Approximate values: calculated results with some random noise added.

Here the transition level above valence band (-1/-3) for a Ta-on-Hf substitution in polar orthorhombic HfO2 (Pca21, #29) (remark: some electrons of Ta_Hf(-3) may be the host's own) is given by approximate hybrid DFT (HSE06) as about 5.04 eV.
At the approximate PBE0 level, the transition level above valence band (0/-2) for a F-on-O substitution neighboring a H interstitial defect in hafnon (HfO4Si) (remark: the host may rearrange around F_O–H_i(-2)) is 7.1 eV.
According to approximate DFT (r2SCAN), the transition level above valence band (+1/-1) for Si on Hf's site next to interstitial N in monoclinic HfO2 (P21/c) equals 1.80 eV.
Note that the approximate hybrid DFT (HSE06) transition level above valence band (+1/0) for F on C's site next to Ge on Si's site in 4H-SiC (P63mc) is about 3.1 eV.
According to approximate hybrid DFT (HSE06), the transition level above valence band (-1/-2) for a B antisite on the N site neighboring a N vacancy in h-BN (remark: B_N–v_N(-1) has rearranged away from the named sites; B_N–v_N(-2) has rearranged away from the named sites) equals 5.37 eV.
The approximate PBE0 result for the transition level above valence band (-2/-3) of a N antisite on the O site neighboring an O vacancy in sinoite (N2OSi2) (remark: at or just beyond a band edge in HSE06) is 7.05 eV.
Note that the approximate hybrid DFT (HSE06) transition level above valence band (+1/0) for a B-on-C substitution neighboring a P-on-C substitution in 4H-CSi (P63mc, #186) is 0.54 eV.
The approximate hybrid DFT (HSE06) functional places the transition level above valence band (+1/0) for a Ge-on-Al substitution neighboring a N-on-O substitution in alpha-Al2O3 (R-3c, #167) at about 1.8 eV.
Method: approximate DFT (r2SCAN); property: transition level above valence band (+1/0); structure: a La-on-Hf substitution neighboring a P-on-Si substitution in zircon-type HfO4Si; value: about 0.10 eV.
Checked the approximate PBE0 transition level above valence band (-3/-4) for Si on N's site next to Ti on Si's site in β-Si3N4 (P63/m) (remark: some electrons of Si_N–Ti_Si(-3) may be the host's own; some electrons of Si_N–Ti_Si(-4) may be the host's own; Si_N–Ti_Si(-4) may not be converged) and got 6.04 eV.
With approximate PBE0, the transition level above valence band (+2/+1) for a Be-on-Ga substitution neighboring a Be-on-Ga substitution in beta-Ga2O3 (remark: the host may rearrange around Be_Ga–Be_Ga(+2); the host may rearrange around Be_Ga–Be_Ga(+1)) is 0.65 eV.
